Estimated by a model fitted to DFT

| Crystal | Symmetry | System | Theory | Remark | Result |
|---|---|---|---|---|---|
| h-BN | P63/mmc | Cl_i-Co_i pair | ML-estimated HSE06 | shallow levels aren't counted | transition level above valence band (0/-1) 5.48 eV |
| 4H-SiC | - | Ge in place of one Si atom next to a K atom occupying a Si site | surrogate HSE06 | shallow levels aren't counted | +1/0 ionization level above the VBM 0.79 eV |
| rutile GeO2 | - | vacancy on the Ge sublattice and the C-on-Ge substitution side by side | estimated HSE06 | shallow levels aren't counted | position of the -3/-4 level above the VBM 2.19 eV |
| ceria (CeO2) | Fm-3m | Sr on the Ce site beside Hf in place of one Ce atom | ML-estimated HSE06 | shallow levels aren't counted | ε(-1/-2) above the valence band maximum 1.07 eV |
| α-Al2O3 | - | C substituting for O paired with Sn in place of one Al atom | ML-HSE06 | shallow levels aren't counted | +3/+1 ionization level above the VBM 2.46 eV |
| polar orthorhombic HfO2 | - | extra F atom between lattice sites in the first coordination shell of substitutional Mg on the Hf site | surrogate HSE06 | shallow levels aren't counted | -1/-3 charge-state transition energy above the VBM 1.87 eV |
| silicon | - | Te_Si-Na_i complex | estimated HSE06 | shallow levels aren't counted | ε(+2/+1) referenced to the valence band edge 0.36 eV |
| bulk 2H-MoS2 | - | Ba substituting for Mo paired with the S vacancy at nearest-neighbour distance | ML-predicted HSE06 | shallow levels aren't counted | 0/-1 thermodynamic level (from VBM) 0.69 eV |
| wurtzite AlN | - | first-neighbour pair formed by substitutional Sn on the Al site and C on the N sublattice | ML-HSE06 | shallow levels aren't counted | (+1/0) level measured from the valence band maximum 0.91 eV |
| tetragonal SrTiO3 | - | nearest-neighbour pair of one Be atom in place of a host Ti atom and Nb at a site normally held by Sr | estimated HSE06 | shallow levels aren't counted | E(0/-1) − E_VBM 2.93 eV |
| 2H-WSe2 | - | nearest-neighbor pair of a Fe atom at an interstitial site and a Re_W substitution | ML-HSE06 | shallow levels aren't counted | position of the +3/+2 level above the VBM 0.02 eV |
| bixbyite Y2O3 | - | nearest-neighbor pair of interstitial O and Ag on the Y site | ML-HSE06 | shallow levels aren't counted | ε(-2/-4) − E_V 2.74 eV |
| monoclinic ZrO2 | P21/c | Y_Zr-O_i complex | surrogate HSE06 | shallow levels aren't counted | transition level above valence band (-1/-3) 2.65 eV |
| β-Si3N4 | - | Al on the Si sublattice next to one O atom in an interstitial position | estimated HSE06 | shallow levels aren't counted | thermodynamic -1/-3 level above the valence band 3.07 eV |
| InGaZnO4 | P2/m | complex of Se on the O sublattice and a single K atom replacing Ga at nearest-neighbour separation, an ordered alloy | surrogate HSE06 | shallow levels aren't counted | transition level above valence band (-1/-2) 1.95 eV |
| wurtzite GaN | - | Co at an interstitial site and Li at a site normally held by Ga side by side | surrogate HSE06 | shallow levels aren't counted | ε(+2/+1) referenced to the valence band edge 0.24 eV |
| orthorhombic Si2N2O | - | first-neighbour pair formed by the Se_O substitutional defect and Zr on the Si sublattice | ML-HSE06 | shallow levels aren't counted | E(+2/+1) − E_VBM 0.7 eV |
| Hf0.5Zr0.5O2 in hafnia's polar orthorhombic form, with Hf and Zr in alternate (001) planes | - | O at an interstitial site as a nearest neighbour of K on the Zr sublattice | ML-estimated HSE06 | shallow levels aren't counted | -3/-5 ionization level above the VBM 2.7 eV |
| cubic Sc2O3 | Ia-3 | N_i defect with Na occupying one Sc site as its nearest neighbour | surrogate HSE06 | shallow levels aren't counted | thermodynamic +1/0 level above the valence band 1.26 eV |
| rhombohedral LaAlO3 | - | As atom occupying an Al site paired with Na replacing an Al atom | ML-estimated HSE06 | shallow levels aren't counted | transition level above valence band (+3/+2) 0.12 eV |
| c-In2O3 | - | arsenic in place of one indium atom paired with hafnium in place of one indium atom | ML-predicted HSE06 | shallow levels aren't counted | transition level above valence band (+3/+1) 1.93 eV |
| anatase TiO2 | - | Ga_Ti substitution next to interstitial C | ML-predicted HSE06 | shallow levels aren't counted | +1/0 charge-state transition energy above the VBM 3.51 eV |
| hexagonal La2O3 | - | O vacancy next to an extra, interstitial Fe atom | surrogate HSE06 | shallow levels aren't counted | -2/-3 ionization level above the VBM 5.24 eV |
| cuprite Cu2O | - | P on Cu's site next to a vacancy of O | estimated HSE06 | shallow levels aren't counted | +1/0 level, VBM-referenced 1.16 eV |
| zinc-blende CdTe | F-43m | 1NN complex of Na at a site normally held by Cd with substitutional C on the Te site | ML-estimated HSE06 | shallow levels aren't counted | ε(-1/-3) − E_V 0.96 eV |
| rock-salt MgO | - | one H atom in an interstitial position in the first coordination shell of the Te-on-O substitution | ML-estimated HSE06 | shallow levels aren't counted | position of the +3/+2 level above the VBM 0.91 eV |
| CuAu-type InGaAs2 | - | Ga monovacancy immediately neighbouring Ti occupying one Ga site, an ordered alloy | ML-HSE06 | shallow levels aren't counted | ε(0/-1) referenced to the valence band edge 0.06 eV |
| ZrSiO4 | I41/amd | complex of an interstitial O atom and an extra O atom between lattice sites at nearest-neighbour separation | estimated HSE06 | shallow levels aren't counted | ε(0/-2) above the valence band maximum 3.07 eV |
| β-Ga2O3 | - | Cd_Ga-Na_Ga complex | ML-predicted HSE06 | shallow levels aren't counted | ε(-2/-3) referenced to the valence band edge 2.07 eV |
| wurtzite ZnO | - | Cu_Zn substitution paired with silicon in place of one oxygen atom | surrogate HSE06 | shallow levels aren't counted | thermodynamic charge transition level (+4/+3) from the valence band 0.4 eV |
| α-quartz SiO2 | - | complex of Nb replacing a Si atom and a Na interstitial | ML-HSE06 | shallow levels aren't counted | transition level above valence band (+2/+1) 3.43 eV |
| HfSiO4 | I41/amd | nearest-neighbor pair of a Fe atom occupying a Si site and an Al_Si substitution | estimated HSE06 | shallow levels aren't counted | thermodynamic 0/-1 level above the valence band 1.48 eV |